Estimated by a model fitted to DFT

Q: What does surrogate r2SCAN+rVV10 give for the tetragonal potassium tetrachloroplatinate (111)/tetragonal tin dioxide (100) interface?
A: The work of separation is 0.5 J/m².

Task: estimate the surrogate r2SCAN+rVV10 result for the hexagonal ZrNi3 (0001)/cubic Pd13Te3 (111) interface.
Answer: work of separation 3.6 J/m²

Task: estimate the surrogate r2SCAN+rVV10 result for a film of calcium (001) on yttrium hexaboride (111) (calcium hexaboride type) (remark: this method has passed no lab check, and failed one on pairs that react).
Answer: work of separation 1.5 J/m²

Task: estimate the surrogate r2SCAN+rVV10 result for the A15 Nb3Te (100)/cubic zirconium dodecaboride (100) interface.
Answer: work of separation 4.9 J/m²

Q: What does surrogate r2SCAN+rVV10 give for the oP10-CrB4 (101)/monoclinic Pd7Se2 (001) interface?
A: The work of separation is 2.8 J/m².

Task: estimate the surrogate r2SCAN+rVV10 result for the hexagonal perovskite Ba5Nb4O15 (0001)/rhombohedral boron subphosphide (0001) interface.
Answer: work of separation 1.5 J/m²

Q: What does surrogate r2SCAN+rVV10 give for the orthorhombic Pt2Ge3 (100)/trigonal actinium oxide (0001) interface (remark: this method failed a lab check: work of separation)?
A: The work of separation is 1.2 J/m².

Task: estimate the surrogate r2SCAN+rVV10 result for a film of AgMg (110) on scandium phosphate (100) (zircon type) (remark: this method failed a lab check: a work of adhesion's change between two substrates).
Answer: work of separation 0.8 J/m²

Q: What does surrogate r2SCAN+rVV10 give for the hexagonal tungsten carbide (11-20)/fcc palladium (100) interface?
A: The work of separation is 5 J/m².

Task: estimate the surrogate r2SCAN+rVV10 result for the cubic yttrium monoselenide (100)/CsCl-type YbIn (110) interface.
Answer: work of separation 1.1 J/m²

Task: estimate the surrogate r2SCAN+rVV10 result for the cubic niobium-tin (100)/orthorhombic antimony trisulfide (100) interface (remark: this method failed a lab check: work of separation).
Answer: work of separation 2.6 J/m²

Task: estimate the surrogate r2SCAN+rVV10 result for the tetragonal barium calcium tungstate (110)/cubic gallium antimonide (100) interface.
Answer: work of separation 1.4 J/m²